{"formula": "TiSi2Zn6", "sg": "#191", "xc": "ML-DFT (r2SCAN)", "reflectance at 450 nm [%]": 57.9}
{"formula": "P-43m Cu3VS4(100) on P4mm BaTiO3(100)", "xc": "ML-r2SCAN+rVV10 with HSE06 band edges", "ΔE_c (film relative to the substrate) [eV]": 0.01}
{"formula": "NdCrSnO5", "sg": "#55", "xc": "ML-DFT (r2SCAN)", "remark": "4f moments left out", "magnetic moment per atom [Bohr magnetons per atom]": 0.000}
{"formula": "CuNiSn5Bi", "sg": "R3m", "xc": "ML-DFT (r2SCAN)", "maximum phonon frequency [1/cm]": 199}